ML estimates for known or invented materials (not first-principles results)

ML-r2SCAN+rVV10 run on MgC6O4N8H4 (P-1) (remark: without LO-TO splitting) finished: top zone-centre optical mode = 3529 cm^-1
ML-DFT-r2SCAN run on CaSnSi4O10 (P4/ncc) (remark: without LO-TO splitting) finished: top zone-centre optical mode = 1216 cm^-1
ML-DFT-r2SCAN run on RuY3 (C2) (remark: without LO-TO splitting) finished: top zone-centre optical mode = 183 cm^-1
ML-DFT-r2SCAN run on Pd5SrGe3 (Cmcm) (remark: without LO-TO splitting) finished: top zone-centre optical mode = 261 cm^-1